Estimates, from a fitted model

For each compound: ML-estimated volume per atom [Å³]; ML-estimated Debye temperature [K]; ML-estimated melting temperature [K]; ML-estimated shear modulus μ [GPa]
PrCu3B2 | 13.17 388 1500 62
V2IrSeF11 | 14.09 236 670 14.3
MnSr2GeH2O6 | 12.62 381 1300 35.4
Li2N | 9.46 689 1100 43.3
Li3InAs2 | 19.08 346 1200 34.3
SrNaBi2Ru3O12 | 12.90 374 1300 53
CdSm2S4 | 25.5 239 1700 23.4
Al2ScCo3 | 13.01 566 1700 94
GdSnHg | 25.5 204 1400 33.2
Ag7SbSe6 (space group P213, cubic) | 22.9 148 940 11.3
Cs2LiAs | 37.0 131 820 6.4
HfNiAgS6 | 18.97 269 1200 25.7
Cr2H12V4N2O5F2 | 8.58 507 930 37.0
K3In14Fe20 | 17.87 275 1200 38.6
KInSi2O6 | 12.94 505 1800 50.1
CrH3NF3 | 9.26 464 740 26.4
Y3SiN4H | 12.73 494 2000 75
RbCd(NSe2)3 | 25.3 157 600 9.3
CdC5O2P3H6Br3 | 16.64 175 480 5.3
LiNb2PS10 | 22.5 248 960 13.2
Ho16Ir3Al10 | 23.3 250 1500 39.5
Sr2LaWO6 | 14.70 366 2300 49.3
Sn3SiCo2Ag2 | 17.70 281 1000 46.9
Ba3Nb2S8 | 26.1 239 1600 20.3